Provenance: each value below was estimated by a machine-learned model emulating the named method, and none was calculated or measured. Some random noise has been added.

At the ML-estimated HSE06 level, the interstitial trapping energy for germanium containing Fe at an interstitial site attached to a vacancy decorated with three N on adjacent substitutional sites (remark: all defects neutral) is 1.91 eV.
Using ML-estimated HSE06, we find that the neutral binding energy (referenced to the two isolated neutral defects, positive if pairing is favoured) for a complex of a single Co interstitial and Cl on the O sublattice at nearest-neighbour separation in CeO2 is about 0.5 eV.
[ML-estimated r2SCAN] The relaxed work of separation (cost per unit area of detaching the film, with the impurity on the more favourable face) for the interface between Cu(111) and MoO2(010) (tugarinovite structure) containing 2.5e14 atoms/cm² of Cr (remark: not checked against measurements) is about 0.7 J/m².
The ML-estimated r2SCAN+rVV10 interfacial work of separation for β-silicon nitride-type Si3N4(10-10) coated with Al(111), with 0.50 ML of B at the boundary (remark: this method failed its lab check) is about 2.24 J/m².
[ML-estimated r2SCAN] The segregation energy (final minus initial energy as the dopant leaves the semiconductor interior for the best interface site) for a single Se atom replacing Si placed at the Pd5B2-on-Si(111) interface (remark: an idealized interface) is about -1.57 eV.
ML-estimated HSE06 puts the defect-pair binding energy (all species neutral, positive for attraction) for an extra Zn atom between lattice sites immediately neighbouring an interstitial Cu atom in CaF2 (Fm-3m) at about -0.5 eV.
This section concerns a single Cr interstitial attached to a cluster of two Ga substituted next to a vacancy in silicon, whose interstitial detachment energy (cost of moving the added interstitial far from the cluster, all species neutral) in ML-estimated HSE06 is 2.3 eV.
Based on ML-estimated r2SCAN, the film-substrate work of separation (including relaxation, with the impurity remaining on the surface where it is more stable) for the Cd(0001)/B-ended ZrB2(0001) (aluminium diboride structure) junction incorporating H at a coverage of 3/4 ML (remark: not checked against measurements) is estimated at 0.3 J/m².
Applied to the nearest-neighbour configuration of Sc at an interstitial site and Re at a site normally held by Ga in wurtzite GaN (remark: all defects neutral), ML-estimated HSE06 gives the binding energy as 0.55 eV.
In the case of a cluster of three B and one Mg substituted next to a vacancy in Si, the overall cluster binding energy (all species neutral, positive when more stable than the fully separated parts) from ML-estimated HSE06 is about 3.2 eV.
The interface segregation energy (lowest-energy interface site minus semiconductor bulk site) for the RhGe (MnP type)/Si(001) interface with the Mo interstitial (remark: an idealized interface), according to ML-estimated r2SCAN, is about -2.8 eV.
In the case of interstitial Mo where amorphous Si0.9Ge0.1O2 meets Si(001) (remark: an idealized interface; a learned potential made the glass), the interface segregation energy (lowest-energy interface site minus semiconductor bulk site) from ML-estimated r2SCAN is -1.2 eV.
For a single Ge atom replacing Si at the interface of Ti3Pt5 on Si(111) (remark: an idealized interface), we find the ML-estimated r2SCAN interface segregation energy (lowest-energy interface site minus semiconductor bulk site) to be -0.1 eV.
